Values estimated by a neural network (not simulated directly):

[ML-r²SCAN+rVV10] CaIn4Pb4PtRh6 (R-3m): predicted band gap = 0.00 eV
[ML-optB86b-vdW] Ge3MgSSe3 (I-42m): predicted band gap = 0.54 eV
[ML-r2SCAN] Au2Mg3Zr (Pmc2_1): predicted band gap = 0.00 eV
[ML-r2SCAN] BaMgCdTe3 (Cmcm): predicted band gap = 1.74 eV